1. amorphous Ga20.1Zn14.1In8.6O57.2: ML-r²SCAN+rVV10 (remark: a learned potential made the glass) density 5.68 g/cm³
2. amorphous Si34.7P1.1O48.8N15.4: ML-r²SCAN+rVV10 (remark: a learned potential made the glass) density 2.46 g/cm³
3. amorphous Ge30.3Ba9.1O42.4N18.2: ML-r²SCAN+rVV10 (remark: a learned potential made the glass) density 4.85 g/cm³
4. amorphous La40Al4.9O30.3N24.8: ML-r²SCAN+rVV10 (remark: a learned potential made the glass) density 5.94 g/cm³
5. amorphous Al37Zr33Hf30 oxide: ML-r²SCAN+rVV10 (remark: a learned potential made the glass) density 6.13 g/cm³
6. amorphous Si76Zr19Hf5 oxide: ML-r²SCAN+rVV10 (remark: a learned potential made the glass) density 3.00 g/cm³
7. amorphous La14.9Si12.1W4.9B2.8O65.3: ML-r²SCAN+rVV10 (remark: a learned potential made the glass) density 5.02 g/cm³
8. amorphous La20.4Ga19.6O60: ML-r²SCAN+rVV10 (remark: a learned potential made the glass) density 5.76 g/cm³
9. amorphous Si34Sr2.2O51.1N12.8: ML-r²SCAN+rVV10 (remark: a learned potential made the glass) density 2.56 g/cm³
10. iron-zirconium-boron glass (74 at.% Fe, 12 at.% Zr and 14 at.% B): ML-r2SCAN (remark: a learned potential made the glass) density 7.30 g/cm³
11. amorphous Ta22.5Si6.9B1.9O60.5N8.2: ML-r²SCAN+rVV10 (remark: a learned potential made the glass) density 6.49 g/cm³
12. iron-cobalt-boron glass (65 at.% Fe, 26 at.% Co and 9 at.% B): ML-r2SCAN (remark: a learned potential made the glass) density 7.80 g/cm³
13. iron-zirconium-aluminum-boron glass (55 at.% Fe, 16 at.% Zr, 7 at.% Al and 22 at.% B): ML-r2SCAN (remark: a learned potential made the glass) density 6.70 g/cm³
14. amorphous Si25.6Zr10.8B3.6O24N36: ML-r²SCAN+rVV10 (remark: a learned potential made the glass) density 3.57 g/cm³
15. amorphous gallium-germanium-tellurium (5 at.% Ga, 2 at.% Ge and 93 at.% Te): ML-r²SCAN+rVV10 (remark: a learned potential made the glass) density 5.67 g/cm³
16. amorphous tungsten-arsenic-selenium (34 at.% W, 28 at.% As and 38 at.% Se): ML-r²SCAN+rVV10 (remark: a learned potential made the glass) density 8.25 g/cm³